Hg solute in hcp Co at 550 K was studied in ML-DFT (r2SCAN), where its intergranular segregation free energy equals -0.64 eV.